Task: estimate the ML model of a learned potential result for non-crystalline Ga39Ge32S29 (at.%).
Answer: density (d) 4.2 g/cm3

Q: What does ML-DFT (r2SCAN) give for the Zn_As–As_Zn double antisite in ZnGeBiAs (R3m, #160) (charge: 0)?
A: The antisite pair formation energy (nearby sites) is 1.0 eV.

Task: estimate the ML-DFT (r2SCAN) result for a (321) slab of ZnNb6Ta (Pm-3, #200).
Answer: surface formation energy 2.4 J/m^2

Task: estimate the ML-DFT (r2SCAN) result for the interface between NiAs and InAlAs2(110).
Answer: interface energy E_int 0.9 J/m^2

Task: estimate the ML-hybrid DFT (HSE06) result for Sn2Zr2Mg3Se10 (Pnma, #62) (remark: without LO-TO splitting).
Answer: top zone-centre optical mode 297 1/cm

Q: What does ML-DFT (r2SCAN) give for ZrInTbO5 (Pmm2, #25) (remark: 4f levels left out)?
A: The estimated bandgap is 2.9 eV.

Q: What does ML-DFT (r2SCAN) give for non-crystalline Mg0.58Si0.42O1.18N0.16 (remark: a learned potential made the glass)?
A: The form. energy is -2.7 eV atom⁻¹.

Task: estimate the ML-r²SCAN+D4 result for SiB2CS2 (P3m1, #156).
Answer: formation energy per atom -0.4 eV atom⁻¹

Task: estimate the ML-DFT (r2SCAN) result for a (01-13) slab of Zn2YNaS4 (P-3m1, #164).
Answer: surface formation energy 0.6 J/m^2

Q: What does ML-r²SCAN+rVV10 give for BL BaBi2O4 (remark: this method failed a lab check)?
A: The interfacial work of separation is 0.35 J/m^2.

Task: estimate the ML-hybrid DFT (HSE06) result for Rb2H2Se (C2/c).
Answer: estimated bandgap 4.2 eV

Q: What does ML-r²SCAN+rVV10 with HSE06 band edges give for Sn-site Sb in SnCuLa3Se7 (P6_3, #173) (remark: further charges may be stable)?
A: The transition level ε(+/0) measured from the VBM is 1.1 eV.

Q: What does ML-DFT (r2SCAN) give for Sr16B24O48Se3S (F-43m)?
A: The estimated bandgap is 4.2 eV.

Task: estimate the ML-r²SCAN, quasi-harmonic to first order result for Fe12KSb6 (P-31m, #162).
Answer: mean linear thermal expansion coefficient at room temperature from r2SCAN 16 ppm/°C

Task: estimate the ML-DFT (r2SCAN) result for a (011) slab of SnRh2Ca2 (Immm, #71).
Answer: electron work function 3.3 eV

Q: What does ML-r²SCAN+rVV10 with HSE06 band edges give for monolayer BiOBr on VTe2 (remark: this method failed a lab check)?
A: The electron Schottky barrier is 0.0 eV.

Q: What does ML-DFT (r2SCAN) give for CuGaSc (Cmcm, #63)?
A: The elastic shear modulus is 60 GPa.

Q: What does ML-DFT (r2SCAN) give for RuAsP3 (P1, #1)?
A: The mean κ_lat at room temperature with no phonon–isotope scattering (r2SCAN phonon BTE) is 29 W/m·K.

Q: What does ML-DFT (r2SCAN) give for non-crystalline Sc0.68Si0.32O1.05N0.41 (remark: a learned potential made the glass)?
A: The form. energy is -2.8 eV atom⁻¹.

Q: What does ML-r²SCAN with HSE06 band edges give for N-site S in B5ScN6 (C2/m, #12) (remark: further charges may be stable)?
A: The transition level ε(+/0) measured from the VBM is 3.4 eV.

Task: estimate the ML-hybrid DFT (HSE06) result for H-site La in Ba3PO2N2H (Pnma, #62) (remark: further charges may be stable).
Answer: transition level ε(0/-) measured from the VBM 3.0 eV

Q: What does an ML model of the study of adsorption in HSE06 (starting from r²SCAN's structures) give for a (33-1) slab of Sc2La2SrO7 (C2/m, #12)?
A: The HSE06 ΔE_ads(F) is 0.1 eV.

Task: estimate the ML-DFT (r2SCAN) result for Zn2Cu2Mg (R-3m, #166).
Answer: intraband plasma frequency 8.0 eV

Task: estimate the ML-r²SCAN+rVV10 result for a (100) slab of AlGaS3 (C2/m, #12).
Answer: valence band maximum below the vacuum level 6.6 eV

Q: What does ML-DFT (r2SCAN) give for ZnWHf2 (P4/mmm, #123)?
A: The estimated bandgap is 0.0 eV.

Q: What does an ML model of a dielectric-dependent hybrid with spin–orbit coupling give for a β-(InxGa1−x)2O3 (x = 0.125)/β-(AlxGa1−x)2O3 (x = 0.75) heterostructure (substrate: β-Lu0.75In0.5Ga0.75O3(001)) (remark: this method failed a lab check)?
A: The conduction band offset Ec(β-Al1.5Ga0.5O3) − Ec(β-In0.25Ga1.75O3) is 1.3 eV.

Q: What does ML-hybrid DFT (HSE06) give for Ag3Ni2Cd2RbF12 (Fm-3m, #225)?
A: The estimated bandgap is 3.4 eV.

Task: estimate the ML-r²SCAN+rVV10 result for CoSi2(111)/ML Bi2Se3.
Answer: unrelaxed work of adhesion 0.4 J/m^2

Q: What does ML-r²SCAN with HSE06 band edges give for O-site Se in Al2O3 (R-3c, #167) (growth conditions most conducive to defect formation) (remark: further charges may be stable)?
A: The defect formation energy with EF halfway between the VBM and CBM is 4.7 eV.

Q: What does ML-hybrid DFT (HSE06) give for MgSr2AsP (Cmc2_1, #36)?
A: The clamped-ion dielectric permittivity ε(∞) is 7.0.

Task: estimate the ML-DFT (r2SCAN) result for non-crystalline Y24Si43C6H27 (at.%, 2.569 g/cm3) (remark: a learned potential made the glass).
Answer: zero-frequency dielectric constant 18

Task: estimate the ML-DFT (r2SCAN) result for a neutral Zn monovacancy in SnZnSr4 (P-1, #2) (Zn-rich regime).
Answer: defect formation energy 0.6 eV